Estimates, from a fitted model

As discussed, the ML-estimated high-frequency dielectric constant of Mn0.1Ge1.9O5 is 3.1.
As discussed, the ML-estimated high-frequency dielectric constant of GeMgP₂ is 8.
As discussed, the ML-estimated high-frequency dielectric constant of Ho₂ZnS₄ is 5.2.
As discussed, the ML-estimated high-frequency dielectric constant of AsO (arsenic monoxide) is 4.3.
As discussed, the ML-estimated high-frequency dielectric constant of NaBaF₃ is 2.0.